Calculated results with some random noise added

At the approximate hybrid DFT (HSE06) level, the H-P pair (Hᵢ–P_Ge) in hexagonal germanium dioxide (remark: the host may rearrange around P_Ge–H_i(0); the host may rearrange around H_i(-1)) shows an association energy for P_Ge[+1] + Hᵢ[-1] -> (P_Ge-Hᵢ)[0] (isolated defects minus complex) of 0.9 eV.
According to approximate hybrid DFT (HSE06), N on P's site next to Si on In's site in zinc-blende InP (space group F-43m) has an association energy for EF = Ev + Eg/2 (isolated defects minus complex) of 0.27 eV.
According to approximate hybrid DFT (HSE06), the Sn-Hf pair (Sn_In–Hf_In) in IGZO (space group P2/m, no. 10) (ordered arrangement of the alloy atoms) has an association energy for p-type limit, EF = Ev (isolated defects minus complex) of -0.47 eV.
According to approximate hybrid DFT (HSE06), the Ta-N pair (Ta_Hf–N_O) in baddeleyite-type hafnium oxide has an association energy for n-type limit, EF = Ec (isolated defects minus complex) of 0.08 eV.
At the approximate hybrid DFT (HSE06) level, the vacancy-Cl pair (V_O–Cl_O) in monoclinic zirconia (space group P2₁/c, no. 14) (remark: Cl_O–v_O(+5) may not be converged; the host may rearrange around Cl_O(+3)) shows an association energy for Cl_O[+3] + V_O[+2] -> (Cl_O-V_O)[+5] (isolated defects minus complex) of 0.03 eV.
At the approximate DFT (r2SCAN) level, diffusion of the B_Ga-V_Ga complex in wurtzite gallium nitride (space group P6₃mc, no. 186) (charge state -3) shows a migration barrier in all three dimensions of 2.6 eV.
At the approximate hybrid DFT (HSE06) level, the H-Ga pair (Hᵢ–Ga_Si) in alpha-quartz silica (space group P3₂21, no. 154) shows an association energy for Ga_Si[-1] + Hᵢ[+1] -> (Ga_Si-Hᵢ)[0] (isolated defects minus complex) of 1.98 eV.
According to approximate hybrid DFT (HSE06), the H-Ga pair (Hᵢ–Ga_Al) in wurtzite aluminum nitride has an association energy for neutral pair from neutral constituents (isolated defects minus complex) of -0.3 eV.
At the approximate hybrid DFT (HSE06) level, the S-Ge pair (S_C–Ge_C) in carbon (space group Fd-3m, no. 227) shows an association energy for neutral pair from neutral constituents (isolated defects minus complex) of -0.06 eV.
According to approximate hybrid DFT (HSE06), the H-vacancy pair (Hᵢ–V_Mg) in rocksalt magnesium oxide has an association energy for V_Mg[-2] + Hᵢ[-1] -> (V_Mg-Hᵢ)[-3] (isolated defects minus complex) of -0.47 eV.
According to approximate hybrid DFT (HSE06), the H-C pair (Hᵢ–Cᵢ) in 4H-silicon carbide has an association energy for Cᵢ[0] + Hᵢ[-1] -> (Cᵢ-Hᵢ)[-1] (isolated defects minus complex) of 2.3 eV.
According to approximate DFT (r2SCAN), As migration by the interstitial mechanism in LiTaO3 (space group R3c) (rhombohedral, charge +5) (remark: The lowest form's or the saddle's largest moves, in the smaller cell and then in HSE06, add up to over 0.8 Å, so HSE06's value is less sure) has a migration barrier in all three dimensions of 2.81 eV.
According to approximate hybrid DFT (HSE06), the Ta-Al pair (Ta_Hf–Al_Zr) in ordered Hf₀.₅Zr₀.₅O₂ (space group Pc, no. 7) (ordered arrangement of the alloy atoms) has an association energy for Al_Zr[-1] + Ta_Hf[0] -> (Al_Zr-Ta_Hf)[-1] (isolated defects minus complex) of 0.08 eV.
According to approximate DFT (r2SCAN), Zn migration by the interstitial mechanism in HfSiO4 (space group I41/amd) (zircon-type, charge 0) has an energy barrier for migration along [0 0 1] of 1.03 eV.
At the approximate hybrid DFT (HSE06) level, Zn on Ga's site next to a vacancy of Ga in zinc-blende GaAs (space group F-43m) (remark: Zn_Ga–v_Ga can rearrange into a lower defect) shows a (-3/-4) level relative to the valence band maximum of 1.62 eV.
According to approximate hybrid DFT (HSE06), the O-F pair (Oᵢ–F_O) in A-type lanthanum oxide (remark: the host may rearrange around F_O–O_i(+1); F_O–O_i(-1) has rearranged away from the named sites) has a (+1/-1) level relative to the valence band maximum of 1.34 eV.